# Surrogate-model predictions for known or invented materials

At the ML-DFT-r2SCAN level, a (110)-oriented surface of Na2GeS3 (Cmc21) shows a specific surface energy of 0.29 J m-2.
At the ML-DFT-r2SCAN level, a (10-1)-oriented surface of Ca5SrWSe6F6 (P1) shows a specific surface energy of 0.42 J m-2.
According to ML-r2SCAN+U, a (01-12)-oriented surface of SmScBi2O6 (P-3m1) has a specific surface energy of 0.57 J m-2.
At the ML-DFT-r2SCAN level, a (110)-oriented surface of Hf11W4 (Fm-3m) shows a specific surface energy of 2.17 J m-2.
At the ML-DFT-r2SCAN level, a (710)-oriented surface of Ca3Ta4O12F2 (C2/c) shows a specific surface energy of 1.06 J m-2.
According to ML-r2SCAN+rVV10, a (105)-oriented surface of HfO2 (I41/amd) has a specific surface energy of 1.54 J m-2.
At the ML-DFT-r2SCAN level, the (11-21) surface of Ta3Ni2B (P-6m2) shows a specific surface energy of 2.65 J m-2.
According to ML-DFT-r2SCAN, the (101) surface of InGaP2 (I-42d) has a specific surface energy of 1.01 J m-2.
At the ML-r2SCAN+rVV10 level, the (100) surface of MgAuAs (I-4c2) shows a specific surface energy of 0.67 J m-2.
According to ML-DFT-r2SCAN, the (100) surface of YAg2 (I4/mmm) has a specific surface energy of 1.34 J m-2.
According to ML-rev-vdW-DF2, a (001)-oriented surface of CuBi (P4/nmm) has a specific surface energy of 0.22 J m-2.
At the ML-r2SCAN+rVV10 level, a (211)-oriented surface of Lu3Sr (P42/n) shows a specific surface energy of 0.93 J m-2.